# Approximate values from a learned model for real and hypothetical materials (not first-principles results)

| Formula | Space group | Theory | Longitudinal sound velocity v_L [km s⁻¹] |
|---|---|---|---|
| CrHfGeO6 | P42nm | ML-r2SCAN+U | 7.34 |
| Y6C2O3N | C2/m | ML-r2SCAN | 7.16 |